Predictions of a model fitted to DFT for possibly hypothetical materials (not simulated directly):

- PbZr0.25Sn0.75O3/SrZr0.25Sn0.75O3 interface, strained to Sr0.5Pb0.5Hf0.75Ge0.25O3 (001): an ML model of a dielectric-dependent hybrid+SOC (remark: this method failed a lab check) Ev(PbZr0.25Sn0.75O3) - Ev(SrZr0.25Sn0.75O3) 1.17 eV
- SrZr0.5Sn0.5O3/BaSn0.25Ti0.75O3 interface, strained to PbSnO3 (001): an ML model of a dielectric-dependent hybrid+SOC (remark: this method failed a lab check) Ev(SrZr0.5Sn0.5O3) - Ev(BaSn0.25Ti0.75O3) -0.70 eV
- β-(Al0.375Ga0.625)2O3/β-(Al0.625Ga0.375)2O3 interface, strained to β-Ga2O3 (001): an ML model of a dielectric-dependent hybrid+SOC (remark: this method failed a lab check) Ev(β-Al0.75Ga1.25O3) - Ev(β-Al1.25Ga0.75O3) 0.14 eV
- PbZrO3/LaScO3 interface, strained to LaInO3 (001): an ML model of a dielectric-dependent hybrid+SOC (remark: this method failed a lab check) Ev(PbZrO3) - Ev(LaScO3) 0.78 eV
- K0.5Ag0.5NbO3/PbTi0.5Ge0.5O3 interface, strained to BiAl0.25Sc0.75O3 (001): an ML model of a dielectric-dependent hybrid+SOC (remark: this method failed a lab check) Ev(K0.5Ag0.5NbO3) - Ev(PbTi0.5Ge0.5O3) -0.55 eV
- LaGa0.25In0.75O3/NaNbO3 on Ba0.5Pb0.5TiO3(001): an ML model of a dielectric-dependent hybrid+SOC (remark: this method failed a lab check) Ev(LaGa0.25In0.75O3) - Ev(NaNbO3) 0.14 eV
- NaNb0.75Sb0.25O3/K0.5Na0.5TaO3 on Sr0.5Ca0.5HfO3(001): an ML model of a dielectric-dependent hybrid+SOC (remark: this method failed a lab check) Ev(NaNb0.75Sb0.25O3) - Ev(K0.5Na0.5TaO3) 0.03 eV
- CaZrO3/K0.5Ag0.5NbO3 interface, strained to NdGaO3 (001): an ML model of a dielectric-dependent hybrid+SOC (remark: this method failed a lab check) Ev(CaZrO3) - Ev(K0.5Ag0.5NbO3) -0.93 eV
- β-Al0.5In0.25Ga1.25O3/β-AlIn0.5Ga0.5O3 interface, strained to β-In0.25Ga1.75O3 (010): an ML model of a dielectric-dependent hybrid+SOC (remark: this method failed a lab check) Ev(β-Al0.5In0.25Ga1.25O3) - Ev(β-AlIn0.5Ga0.5O3) 0.16 eV
- LaAlO3/CaSnO3 interface, strained to NaTa0.5Sb0.5O3 (001): an ML model of a dielectric-dependent hybrid+SOC (remark: this method failed a lab check) Ev(LaAlO3) - Ev(CaSnO3) 0.77 eV
- Ba0.5Pb0.5Hf0.5Ti0.5O3/SrZrO3 interface, strained to PrScO3 (001): an ML model of a dielectric-dependent hybrid+SOC (remark: this method failed a lab check) Ev(Ba0.5Pb0.5Hf0.5Ti0.5O3) - Ev(SrZrO3) 1.06 eV
- β-Al1.25In0.5Ga0.25O3/β-Al0.75In0.5Ga0.75O3 on β-Al1.5In0.25Ga0.25O3(010): an ML model of a dielectric-dependent hybrid+SOC (remark: this method failed a lab check) Ev(β-Al1.25In0.5Ga0.25O3) - Ev(β-Al0.75In0.5Ga0.75O3) -0.19 eV
- β-(Al0.75In0.25)2O3/β-Al0.75In0.5Ga0.75O3 interface, strained to β-AlGaO3 (010): an ML model of a dielectric-dependent hybrid+SOC (remark: this method failed a lab check) Ev(β-Al1.5In0.5O3) - Ev(β-Al0.75In0.5Ga0.75O3) -0.30 eV
- SrZr0.25Hf0.75O3/LaGa0.5Sc0.5O3 interface, strained to PrScO3 (001): an ML model of a dielectric-dependent hybrid+SOC (remark: this method failed a lab check) Ev(SrZr0.25Hf0.75O3) - Ev(LaGa0.5Sc0.5O3) -0.52 eV
- Ba0.5Ca0.5Hf0.25Ti0.75O3/AgNbO3 interface, strained to Sr0.5Pb0.5Zr0.25Sn0.75O3 (001): an ML model of a dielectric-dependent hybrid+SOC (remark: this method failed a lab check) Ev(Ba0.5Ca0.5Hf0.25Ti0.75O3) - Ev(AgNbO3) -0.67 eV
- K0.5Ag0.5NbO3/Sr0.5Ca0.5Zr0.75Ti0.25O3 on SrZrO3(001): an ML model of a dielectric-dependent hybrid+SOC (remark: this method failed a lab check) Ev(K0.5Ag0.5NbO3) - Ev(Sr0.5Ca0.5Zr0.75Ti0.25O3) 0.72 eV
- β-(Al0.625Ga0.375)2O3/β-Al0.5In0.5GaO3 interface, strained to β-Al0.5In0.25Ga1.25O3 (010): an ML model of a dielectric-dependent hybrid+SOC (remark: this method failed a lab check) Ev(β-Al1.25Ga0.75O3) - Ev(β-Al0.5In0.5GaO3) -0.27 eV
- NaSbO3/CaSn0.25Ti0.75O3 interface, strained to SrTiO3 (001): an ML model of a dielectric-dependent hybrid+SOC (remark: this method failed a lab check) Ev(NaSbO3) - Ev(CaSn0.25Ti0.75O3) -0.70 eV
- Ca0.5Pb0.5Zr0.5Hf0.5O3/KTa0.75Nb0.25O3 on NdScO3(001): an ML model of a dielectric-dependent hybrid+SOC (remark: this method failed a lab check) Ev(Ca0.5Pb0.5Zr0.5Hf0.5O3) - Ev(KTa0.75Nb0.25O3) 1.01 eV
- PbTiO3/KTa0.75Nb0.25O3 interface, strained to NdScO3 (001): an ML model of a dielectric-dependent hybrid+SOC (remark: this method failed a lab check) Ev(PbTiO3) - Ev(KTa0.75Nb0.25O3) 1.08 eV
- La0.5Y0.5Al0.5Sc0.5O3/LaAlO3 on NdGaO3(001): an ML model of a dielectric-dependent hybrid+SOC (remark: this method failed a lab check) Ev(La0.5Y0.5Al0.5Sc0.5O3) - Ev(LaAlO3) -0.12 eV
- Ba0.5Sr0.5Sn0.5Ti0.5O3/K0.5Ag0.5Ta0.5Sb0.5O3 on SrTiO3(001): an ML model of a dielectric-dependent hybrid+SOC (remark: this method failed a lab check) Ev(Ba0.5Sr0.5Sn0.5Ti0.5O3) - Ev(K0.5Ag0.5Ta0.5Sb0.5O3) -0.22 eV
- BaZrO3/AgTa0.25Nb0.75O3 interface, strained to SrZrO3 (001): an ML model of a dielectric-dependent hybrid+SOC (remark: this method failed a lab check) Ev(BaZrO3) - Ev(AgTa0.25Nb0.75O3) -1.00 eV
- β-Al0.25In0.25Ga1.5O3/β-Al1.5In0.25Ga0.25O3 interface, strained to β-Al0.25Ga1.75O3 (010): an ML model of a dielectric-dependent hybrid+SOC (remark: this method failed a lab check) Ev(β-Al0.25In0.25Ga1.5O3) - Ev(β-Al1.5In0.25Ga0.25O3) 0.22 eV
- Sr0.5Pb0.5SnO3/PbTiO3 interface, strained to SrHfO3 (001): an ML model of a dielectric-dependent hybrid+SOC (remark: this method failed a lab check) Ev(Sr0.5Pb0.5SnO3) - Ev(PbTiO3) -0.65 eV
- β-Al1.5In0.25Ga0.25O3/β-Al0.5In0.25Ga1.25O3 interface, strained to β-Ga2O3 (010): an ML model of a dielectric-dependent hybrid+SOC (remark: this method failed a lab check) Ev(β-Al1.5In0.25Ga0.25O3) - Ev(β-Al0.5In0.25Ga1.25O3) -0.29 eV
- NaTa0.5Sb0.5O3/NaNb0.75Sb0.25O3 interface, strained to SrHf0.5Sn0.5O3 (001): an ML model of a dielectric-dependent hybrid+SOC (remark: this method failed a lab check) Ev(NaTa0.5Sb0.5O3) - Ev(NaNb0.75Sb0.25O3) -0.33 eV
- β-AlIn0.5Ga0.5O3/β-Al0.5In0.25Ga1.25O3 interface, strained to β-Ga2O3 (001): an ML model of a dielectric-dependent hybrid+SOC (remark: this method failed a lab check) Ev(β-AlIn0.5Ga0.5O3) - Ev(β-Al0.5In0.25Ga1.25O3) -0.04 eV
- AgNb0.75Sb0.25O3/PbZr0.75Sn0.25O3 on LaInO3(001): an ML model of a dielectric-dependent hybrid+SOC (remark: this method failed a lab check) Ev(AgNb0.75Sb0.25O3) - Ev(PbZr0.75Sn0.25O3) -0.19 eV
- Ba0.5Sr0.5Sn0.5Ti0.5O3/Sr0.5Pb0.5ZrO3 interface, strained to PbSnO3 (001): an ML model of a dielectric-dependent hybrid+SOC (remark: this method failed a lab check) Ev(Ba0.5Sr0.5Sn0.5Ti0.5O3) - Ev(Sr0.5Pb0.5ZrO3) -1.10 eV
- BiAl0.75Lu0.25O3/BaZr0.5Sn0.5O3 interface, strained to NaTaO3 (001): an ML model of a dielectric-dependent hybrid+SOC (remark: this method failed a lab check) Ev(BiAl0.75Lu0.25O3) - Ev(BaZr0.5Sn0.5O3) 0.98 eV
- β-Ga2O3/β-Al0.75In0.5Ga0.75O3 on β-AlGaO3(010): an ML model of a dielectric-dependent hybrid+SOC (remark: this method failed a lab check) Ev(β-Ga2O3) - Ev(β-Al0.75In0.5Ga0.75O3) -0.12 eV